| formula | method | remark | unrelaxed work of separation [J/m²] |
|---|---|---|---|
| Al₃Zr gate electrode on HfSiO₄ | ML-r2SCAN meta-GGA | a learned potential made the glass | 1.2 |
| Be₃Hf gate electrode on ZrO₂ | ML-r2SCAN meta-GGA | a learned potential made the glass | 3.8 |
| AlY gate electrode on ZrO₂, interfacial oxygen 4.5 nm⁻² | ML-r2SCAN meta-GGA | a learned potential made the glass | 3.8 |
| Mg₃Sn gate electrode on Al₂O₃ | ML-r2SCAN meta-GGA | a learned potential made the glass | 1.6 |
| Ti3Pb on amorphous SiO2 | ML-r2SCAN meta-GGA | a learned potential made the glass | 0.7 |
| crystalline IrZn gate electrode on Al₂O₃, interfacial oxygen 7 nm⁻² | ML-r2SCAN meta-GGA | a learned potential made the glass | 2.3 |
| crystalline LaAu gate electrode on Al₂O₃ | ML-r2SCAN meta-GGA | a learned potential made the glass | 2.9 |
| crystalline MoCdN₂ gate electrode on Al₂O₃, interfacial oxygen 4.5 nm⁻² | ML-r2SCAN meta-GGA | a learned potential made the glass | 2.9 |
| crystalline NbZr gate electrode on HfSiO₄ | ML-r2SCAN meta-GGA | a learned potential made the glass | 2.7 |
| Co₃Mo gate electrode on ZrO₂, interfacial oxygen 7 nm⁻² | ML-r2SCAN meta-GGA | a learned potential made the glass | 2.6 |
| crystalline AuRu gate electrode on ZrO₂ | ML-r2SCAN meta-GGA | a learned potential made the glass | 1.1 |
| MgZn gate electrode on Al₂O₃ | ML-r2SCAN meta-GGA | a learned potential made the glass | 1.6 |
| Mg₃Mo gate electrode on HfO₂ | ML-r2SCAN meta-GGA | a learned potential made the glass | 1.9 |
| Au₃Ni gate electrode on ZrO₂ | ML-r2SCAN meta-GGA | a learned potential made the glass | 0.8 |
| Ru3Nb on amorphous HfO2 | ML-r2SCAN meta-GGA | a learned potential made the glass | 2.4 |
| crystalline V₃Ru gate electrode on ZrO₂, interfacial oxygen 2 nm⁻² | ML-r2SCAN meta-GGA | a learned potential made the glass | 3.6 |
| crystalline NbTiN₂ gate electrode on Al₂O₃, interfacial oxygen 7 nm⁻² | ML-r2SCAN meta-GGA | a learned potential made the glass | 3.9 |
| W₃Cd gate electrode on HfO₂ | ML-r2SCAN meta-GGA | a learned potential made the glass | 1.3 |
| largely disordered La₃Hf gate electrode on HfSiO₄ | ML-r2SCAN meta-GGA | a learned potential made the glass | 3.3 |
| TiSi3 on amorphous SiO2 | ML-r2SCAN meta-GGA | a learned potential made the glass | 0.6 |
| crystalline Hf₃ZrC₄ gate electrode on HfSiO₄, interfacial oxygen 7 nm⁻² | ML-r2SCAN meta-GGA | a learned potential made the glass | 1.4 |
| Hf₃Y gate electrode on HfO₂ | ML-r2SCAN meta-GGA | a learned potential made the glass | 3.6 |
| TaPt on amorphous ZrO2 | ML-r2SCAN meta-GGA | a learned potential made the glass | 3.3 |
| Sc3Pt on amorphous ZrO2 | ML-r2SCAN meta-GGA | a learned potential made the glass | 4.4 |
| Zr₃Ba gate electrode on ZrO₂ | ML-r2SCAN meta-GGA | a learned potential made the glass | 2.8 |
| MoLu gate electrode on HfO₂ | ML-r2SCAN meta-GGA | a learned potential made the glass | 3.6 |
| crystalline Mg₃Zr gate electrode on HfO₂ | ML-r2SCAN meta-GGA | a learned potential made the glass | 2.5 |
| crystalline Ru₃Zn gate electrode on ZrO₂ | ML-r2SCAN meta-GGA | a learned potential made the glass | 1.5 |
| crystalline Hf on amorphous HfSiO4 with 4.5 O/nm² between them | ML-r2SCAN meta-GGA | a learned potential made the glass | 2.3 |
| VZr gate electrode on Al₂O₃ | ML-r2SCAN meta-GGA | a learned potential made the glass | 3.6 |
| V3Ti on amorphous SiO2 | ML-r2SCAN meta-GGA | a learned potential made the glass | 2.9 |
| Y₃Ni gate electrode on Al₂O₃ | ML-r2SCAN meta-GGA | a learned potential made the glass | 3.8 |